Properties predicted by machine learning

Task: estimate the ML-r²SCAN, of the electrons alone, at long wavelengths result for CsSrI3 (space group R3m).
Answer: refr. index 1.74

Task: estimate the ML-DFT (r2SCAN) result for Sr2YGaS5 (space group Cmc2_1, no. 36).
Answer: hole DOS mass m_dh 1.99 m_0

Task: estimate the ML-r²SCANh result for Y2O2Se (space group P-3m1).
Answer: predicted E_gap with SO coupling 2.98 eV

Task: estimate the ML-r²SCAN shifted to the HSE06 gap result for Ra2EuTaO6 (space group Fm-3m, no. 225).
Answer: constringence 34.2